Estimates, from a fitted model

# ML-estimated Debye temperature θ_D [K]; ML-estimated Young's modulus [gigapascals]; ML-estimated volume per atom [Å³]
Fe2Ir | 350, 220, 13.11
Ba₂Cu₂NiS₂Se₂ | 230, 71, 21.8
WO₂.₆₃F₀.₃₇ | 360, 170, 13.00
CCa₆Mo₆ | 270, 70, 24.1
Cu₉Nd₂P₇Rh₃ | 330, 160, 14.42
Cu₀.₉₃Pt₀.₀₇Te₂ | 200, 56, 24.8
ErPdSi | 290, 150, 17.99
AgCd₄SeTe₅Yb | 160, 39, 30.6
GaNb | 390, 220, 16.41
Cl₉K₃Tl₂ | 140, 16, 28.9
Co3Ge | 390, 180, 11.36
RuSSi₂ | 490, 200, 15.58
Fe₇Se₃ | 260, 80, 14.55
orthorhombic GeOsTa (Ima2, orthorhombic) | 270, 260, 15.44
Pt₀.₃Pd₂.₇Sn | 290, 170, 15.62
Fe₂HoNi₅ | 360, 170, 13.25
AgK₂N₁₄S₂ | 240, 23, 15.77
Ba₀.₉₂Cr₄P₅.₀₇Sn₆.₉₃ | 290, 110, 20.0
monoclinic Fe₄Te₈Tl₇ (C2/c, monoclinic) | 130, 30, 29.3
AuGe₃Sr | 260, 79, 21.3
Be₂O₇PbSSi | 420, 100, 11.85
ReScSi | 350, 230, 16.27
BaN₂Nb | 330, 150, 16.73
Mo₀.₉₄Mn₀.₀₆ | 450, 310, 15.37